Wherever a method is named below, the value is a machine-learned estimate of what it would give, not a calculation or measurement. Some random noise has been added.

In ML-HSE, the E_b (neutral pair from neutral constituents, positive = bound) associated with the (V_O–Ba_Al) defect complex in alpha-Al2O3 is about 7.20 eV.
For B on Si's site next to Re on Si's site in 4H-SiC (P63mc), we find the ML-HSE Eb for neutral defects (isolated defects minus complex) to be 1.17 eV.
With ML-HSE, the binding energy (drop in energy from two distant neutral defects to one neutral pair) for a pair of adjacent defects in 1L MoSe₂ comprising an extra Co atom on the monolayer and the Bi_Se substitutional defect is about 1.5 eV.
Going by ML-HSE, the binding energy (positive if they attract) (between neutral defects) for the Zr–Cr complex (Zrᵢ–Crᵢ) in alpha-Al₂O₃ (R3̄c, rhombohedral) should be 0.8 eV.
ML-HSE predicts the association energy for neutral defects (energy released on pairing) for a vacancy of Hf next to interstitial Na in HfSiO4 (I41/amd) to be 8.76 eV.
Within the ML-HSE approximation, the binding energy of the complex (positive means attraction) for neutral pair from neutral constituents for a pair made of a substitutional Ti impurity at the Be site and F in an interstitial position in wurtzite beryllium oxide (#186) takes the value 8.0 eV.
